As for monoclinic Ge₇Pd₄.₅Si₄.₅ (#6), its ML-estimated atomic volume is 16.15 Å³/atom.
ZrCuAg3S3 features an ML-estimated average volume per atom of 19.32 Å³/atom.
The ML-estimated mean atomic volume of Tl₃PS₃, for what it's worth, is 26 Å³.
The ML-estimated volume per atom of EuSrNiH4 is 13.25 Å^3.
The accepted ML-estimated volume per atom of Na3TmC3O9 is 11.9 Å³.
Caption: HoAsH₅CO₈ unit cell. ML-estimated atomic volume: 10.84 Å³ per atom.
Per our discussion, BeAs has an ML-estimated volume per atom of 14.68 Å³.
Worth remembering: In₂GeC₄N₄ has an ML-estimated mean atomic volume of 19.37 Å³/atom.
Ba₂TbTeO₆ possesses an ML-estimated volume per atom of 14.58 Å³.
# room-temperature ML-estimated average atomic volume for KRbSbOF₅
value = '17.30 Å³'
As₂DyO: ML-estimated mean atomic volume = 19.72 Å³ per atom
Just to confirm, the room-temperature ML-estimated volume per atom of Ga₀.₉₄Zr₀.₀₆P is 21 Å³.
As a reference point, Sb₅O₁₂F₃ has an ML-estimated volume per atom V₀ of 11.26 Å³.